Surrogate-model predictions for possibly hypothetical materials (not first-principles results)

single-layer PtSe2 contacted by Ag (100) by ML-r2SCAN+rVV10 with HSE06 band edges (remark: this method failed a lab check) → electron injection barrier 0.8 eV
monolayer WS2 on NbSe2 by ML-r2SCAN+rVV10 with HSE06 band edges (remark: this method failed a lab check) → electron injection barrier 1.7 eV
single-layer α-In2Se3 (octahedral In down) contacted by W (110) by ML-r2SCAN+rVV10 with HSE06 band edges (remark: this method failed a lab check) → electron injection barrier 0.2 eV
single-layer SnSe2 contacted by Ti (10-11) by ML-r2SCAN+rVV10 with HSE06 band edges (remark: this method failed a lab check) → electron injection barrier 0.4 eV